# Predictions of a model fitted to DFT for known or invented materials

Within ML-r²SCAN, SrAg2GeS4 (I222) is found to have a magnitude of the hydrostatic piezoelectric strain constant of 0.03 pC/N.